Approximate values from a learned model for possibly hypothetical materials

When ordered Cs₀.₅Na₀.₅Br in Cmcm is calculated with ML-r2SCAN and r2SCAN+rVV10, the static εr is 5.74.

When NiAl2O5 in P-1 is calculated with ML-r2SCAN+U and HSE06, the static εr is 10.7.